Machine-learned estimates follow: all values approximate what the named method would give, and none is a calculation or measurement. Some random noise has been added.

We consider an interface between ErSi (CrB type) and Si(110) containing a substitutional Ga atom (remark: an idealized interface), for which the ML-estimated r2SCAN best-site segregation energy (interface minus semiconductor interior) is -0.8 eV.
For a substitutional B atom placed at the Y2Au-on-Ge(001) interface (remark: an idealized interface), the segregation energy at the ML-estimated r2SCAN level of theory is -0.8 eV.
Note on B on a host lattice site in the interfacial region of amorphous Ta0.7Ga0.3O2.2/Si(001) (remark: an idealized interface; a learned potential made the glass): segregation energy (energy change on moving the dopant from inside the semiconductor to its most stable interface site) with ML-estimated r2SCAN is -0.4 eV.
For the segregation energy (final minus initial energy as the dopant leaves the semiconductor interior for the best interface site) for interstitial Hf at the interface that Si(001) forms with amorphous Lu0.8Ti0.2O1.6 (remark: an idealized interface; a learned potential made the glass), the ML-estimated r2SCAN value is -3.02 eV.
Based on ML-estimated r2SCAN, the interface segregation energy (lowest-energy interface site minus semiconductor bulk site) for interstitial Fe at the interface that Si(001) forms with amorphous Ta0.7Ga0.3O2.2 (remark: an idealized interface; a learned potential made the glass) is estimated at about -0.66 eV.
For one Zn atom in an interstitial position at the interface between Yb and Si(110) (remark: an idealized interface), the best-site segregation energy expected from ML-estimated r2SCAN is -2.89 eV.
The entry for an extra Sc atom between lattice sites at the interface that Si(001) forms with amorphous ErLaO3 (remark: an idealized interface; a learned potential made the glass) records the ML-estimated r2SCAN interface segregation energy (referenced to the dopant inside the semiconductor, negative if the best interface site attracts it) as -5.60 eV.
The ML-estimated r2SCAN result for the interface segregation energy of the Se-on-Si substitution at the interface between Zn and Si(001) (remark: an idealized interface) is about -2.1 eV.
Estimated segregation energy (dopant energy at the best interface site minus that inside the semiconductor) for the vanadium interstitial sitting between the Ti2Pd film and the Ge(111) surface (remark: an idealized interface) (ML-estimated r2SCAN): -2.59 eV.
The ML-estimated r2SCAN result for the interface segregation energy (referenced to the dopant inside the semiconductor, negative if the best interface site attracts it) of P occupying one Si site at the Y3Au2/Si(001) interface (remark: an idealized interface) is -1.0 eV.
The minimum segregation energy (interface minus semiconductor interior, at the most favourable site) obtained with ML-estimated r2SCAN for the Bi-on-Si substitution placed at the Al (fcc)-on-Si(111) interface (remark: an idealized interface) is about -0.96 eV.
The ML-estimated r2SCAN data give the interfacial dopant segregation energy for a single Be atom replacing Si at an interface site in the PdSi/Si(110) stack (remark: an idealized interface) as about -1.2 eV.
For one Mn atom in an interstitial position at an interface site in the VN/Si(110) stack (remark: an idealized interface), we find the ML-estimated r2SCAN solute segregation energy (energy with the dopant at its preferred interface site less that with it in the semiconductor) to be -1.2 eV.
The value we adopt for the ML-estimated r2SCAN bulk-to-interface segregation energy of substitutional Ga at the interface that Ge(001) forms with Y5Si3 (Mn5Si3 type) (remark: an idealized interface) is -0.5 eV.
According to ML-estimated r2SCAN, the segregation energy per atom (most stable interface position minus a position inside the semiconductor) for substitutional Ga placed at the WIr (relaxed from COD 1523681)-on-SiGe(001) interface (remark: an idealized interface) equals -0.1 eV.
Modelling the Al interstitial at the Si(110) face beneath a layer of Pd (remark: an idealized interface) with ML-estimated r2SCAN, one finds that the minimum segregation energy (interface minus semiconductor interior, at the most favourable site) is -3.9 eV.
Checked the ML-estimated r2SCAN interfacial segregation energy (energy at the preferred interface site, taking the semiconductor interior as zero) for B at a site normally held by Si at the Hf2Cu (relaxed from COD 1524980)/SiGe(110) interface (remark: an idealized interface) and got -0.8 eV.
